{"compound": "amorphous Sb67As16Hf17", "method": "ML-r²SCAN+rVV10", "remark": "a learned potential made the glass", "formation energy per atom [eV atom⁻¹]": -0.12}
{"compound": "amorphous lead-oxygen-hydrogen (42 at.% Pb, 50 at.% O and 8 at.% H, ρ = 2.428 g/cm³)", "method": "ML-r²SCAN+rVV10", "remark": "a learned potential made the glass", "formation energy per atom [eV atom⁻¹]": -0.97}
{"compound": "amorphous B62H30N8 at 1.824 g/cm³", "method": "ML-r²SCAN+rVV10", "remark": "a learned potential made the glass", "formation energy per atom [eV atom⁻¹]": -0.08}
{"compound": "amorphous Nb18.8Si17.4O28.1N35.8", "method": "ML-r²SCAN+rVV10", "remark": "a learned potential made the glass", "formation energy per atom [eV atom⁻¹]": -1.82}
{"compound": "amorphous Si-Ca-Y-O (cation ratio Si:Ca:Y = 55:32:13)", "method": "ML-r²SCAN+rVV10", "remark": "a learned potential made the glass", "formation energy per atom [eV atom⁻¹]": -3.25}
{"compound": "amorphous tantalum-carbon (63 at.% Ta and 37 at.% C, ρ = 2.223 g/cm³)", "method": "ML-r²SCAN+rVV10", "remark": "a learned potential made the glass", "formation energy per atom [eV atom⁻¹]": -0.23}
{"compound": "amorphous germanium-selenium-sulfur (31 at.% Ge, 31 at.% Se and 38 at.% S)", "method": "ML-r²SCAN+rVV10", "remark": "a learned potential made the glass", "formation energy per atom [eV atom⁻¹]": -0.23}
{"compound": "amorphous gallium-boron-tellurium-selenium (62 at.% Ga, 7 at.% B, 27 at.% Te and 4 at.% Se)", "method": "ML-r²SCAN+rVV10", "remark": "a learned potential made the glass", "formation energy per atom [eV atom⁻¹]": -0.10}
{"compound": "amorphous In-Ga-Sn-Si-O (cation ratio In:Ga:Sn:Si = 42:28:22:8)", "method": "ML-r²SCAN+rVV10", "remark": "a learned potential made the glass", "formation energy per atom [eV atom⁻¹]": -1.94}
{"compound": "amorphous zirconium-iridium-calcium (61 at.% Zr, 22 at.% Ir and 17 at.% Ca)", "method": "ML-DFT-r2SCAN", "remark": "a learned potential made the glass", "formation energy per atom [eV atom⁻¹]": -0.28}
{"compound": "amorphous Hf93Al7 oxynitride with 15% N", "method": "ML-r²SCAN+rVV10", "remark": "a learned potential made the glass", "formation energy per atom [eV atom⁻¹]": -3.38}
{"compound": "amorphous Hf-Sr-O (cation ratio Hf:Sr = 69:31)", "method": "ML-r²SCAN+rVV10", "remark": "a learned potential made the glass", "formation energy per atom [eV atom⁻¹]": -3.64}
{"compound": "amorphous Si79N21 at 2.426 g/cm³", "method": "ML-r²SCAN+rVV10", "remark": "a learned potential made the glass", "formation energy per atom [eV atom⁻¹]": -0.15}
{"compound": "amorphous iron-cobalt-boron (61 at.% Fe, 24 at.% Co and 15 at.% B)", "method": "ML-DFT-r2SCAN", "remark": "a learned potential made the glass", "formation energy per atom [eV atom⁻¹]": 0.03}
{"compound": "amorphous Si27.8La13.7O23.4N35.1", "method": "ML-r²SCAN+rVV10", "remark": "a learned potential made the glass", "formation energy per atom [eV atom⁻¹]": -2.09}
{"compound": "amorphous Ta57Zr37Si6 oxide", "method": "ML-r²SCAN+rVV10", "remark": "a learned potential made the glass", "formation energy per atom [eV atom⁻¹]": -3.23}
{"compound": "amorphous Fe93Ge7", "method": "ML-DFT-r2SCAN", "remark": "a learned potential made the glass", "formation energy per atom [eV atom⁻¹]": 0.09}
{"compound": "amorphous chromium-boron (69 at.% Cr and 31 at.% B, ρ = 2.897 g/cm³)", "method": "ML-r²SCAN+rVV10", "remark": "a learned potential made the glass", "formation energy per atom [eV atom⁻¹]": 0.30}
{"compound": "amorphous arsenic-antimony-selenium (36 at.% As, 25 at.% Sb and 39 at.% Se)", "method": "ML-r²SCAN+rVV10", "remark": "a learned potential made the glass", "formation energy per atom [eV atom⁻¹]": -0.03}
{"compound": "amorphous nickel-palladium-phosphorus-nitrogen (65 at.% Ni, 17 at.% Pd, 8 at.% P and 10 at.% N)", "method": "ML-DFT-r2SCAN", "remark": "a learned potential made the glass", "formation energy per atom [eV atom⁻¹]": 0.00}
{"compound": "amorphous Si80In20 oxide", "method": "ML-r²SCAN+rVV10", "remark": "a learned potential made the glass", "formation energy per atom [eV atom⁻¹]": -2.71}
{"compound": "amorphous Sn58In35W7 oxide", "method": "ML-r²SCAN+rVV10", "remark": "a learned potential made the glass", "formation energy per atom [eV atom⁻¹]": -1.80}
{"compound": "amorphous Zn-Ga-Y-O (cation ratio Zn:Ga:Y = 64:19:17)", "method": "ML-r²SCAN+rVV10", "remark": "a learned potential made the glass", "formation energy per atom [eV atom⁻¹]": -2.08}
{"compound": "amorphous molybdenum-yttrium-nitrogen (55 at.% Mo, 38 at.% Y and 7 at.% N)", "method": "ML-DFT-r2SCAN", "remark": "a learned potential made the glass", "formation energy per atom [eV atom⁻¹]": 0.11}